Formula	Symmetry	Theory	Shear modulus [GPa]
CdLa2SnN4	R3	ML-r²SCAN+rVV10	31.7